Surrogate-model predictions

Calculations on orthorhombic SrSi6N8(100)/tetragonal Ba2ZrO4(001) with ML-estimated r²SCAN+rVV10 yield an ideal work of separation (W_sep) of 1.23 J m-2.
With ML-estimated r²SCAN+rVV10, we obtain for Pm-3m YMg(110) on C2 Ni5Ge3(100) an ideal work of separation (W_sep) of 3.32 J m-2.
Calculations on CsCl-type TiTc(110)/hexagonal Tb(10-11) with ML-estimated r²SCAN+rVV10 yield an ideal work of separation (W_sep) of 3.14 J m-2.
With ML-estimated r²SCAN+rVV10, we obtain for P-6m2 MoC(11-20) on P4/mmm TaRu(101) an ideal work of separation (W_sep) of 4.65 J m-2.
With ML-estimated r²SCAN+rVV10, we obtain for tetragonal V3B2(100)/monoclinic As2Se3(010) (remark: this method failed a lab check: work of separation) an ideal work of separation (W_sep) of 2.95 J m-2.
With ML-estimated r²SCAN+rVV10, we obtain for cubic CdTe(100)/anti-Ruddlesden-Popper Na4OI2(001) an ideal work of separation (W_sep) of 0.35 J m-2.
With ML-estimated r²SCAN+rVV10, we obtain for Cmcm CaAg(111) on C2/m CoGe(100) an ideal work of separation (W_sep) of 2.43 J m-2.
Calculations on hexagonal HfB2(10-11)/tetragonal MoSi2(001) with ML-estimated r²SCAN+rVV10 yield an ideal work of separation (W_sep) of 3.4 J m-2.
Calculations on Cmcm ZrSi2(021) on F-43m ZnSe(110) with ML-estimated r²SCAN+rVV10 (remark: this method failed a lab check: work of separation) yield an ideal work of separation (W_sep) of 0.75 J m-2.
Calculations on cubic FeRh(100)/rhombohedral KHoS2(10-14) with ML-estimated r²SCAN+rVV10 (remark: this method failed a lab check: work of separation) yield an ideal work of separation (W_sep) of 1.77 J m-2.
Calculations on Fm-3m Al(110) on Pm-3m TiRe(110) with ML-estimated r²SCAN+rVV10 yield an ideal work of separation (W_sep) of 4.32 J m-2.
Calculations on cubic PbSe(100)/rhombohedral KLaO2(0001) with ML-estimated r²SCAN+rVV10 yield an ideal work of separation (W_sep) of 0.27 J m-2.
With ML-estimated r²SCAN+rVV10, we obtain for the Au(001)/Mo-terminated Mo2B(001) (CuAl2 structure) interface (remark: this method has passed no lab check, and failed one on pairs that react) a separation work of 3.8 J m-2.
With ML-estimated r²SCAN+rVV10, we obtain for P-62m Pd2Si(11-21) on Pnna BiNbO4(010) (remark: this method failed a lab check: work of separation) an ideal work of separation (W_sep) of 0.92 J m-2.
Calculations on Pm-3m NbIr3(100) on P63/mmc Mg(0001) with ML-estimated r²SCAN+rVV10 yield an ideal work of separation (W_sep) of 3.87 J m-2.
With ML-estimated r²SCAN+rVV10, we obtain for cubic PdCu3(100)/cubic spinel ZnAl2S4(100) (remark: this method failed a lab check: work of separation) an ideal work of separation (W_sep) of 1.45 J m-2.